Surrogate-model predictions

| compound | method | remark | work of separation per unit area [J/m^2] |
|---|---|---|---|
| titanium aluminide (001) [P4/mmm]/calcium zirconate (001) [Pnma] | ML-r²SCAN+rVV10 | this method failed a lab check: work of separation | 2.25 |
| indium phosphide (111)B [F-43m]/RbDyS2(0001) [R-3m] | ML-r²SCAN+rVV10 | - | 0.48 |
| sodium(110) [Im-3m]/scandium vanadate (101) [I4_1/amd] | ML-r²SCAN+rVV10 | this method failed a lab check: work of separation | 1.3 |
| calcium(111) [Fm-3m]/yttrium phosphide (100) [Fm-3m] | ML-r²SCAN+rVV10 | - | 1.1 |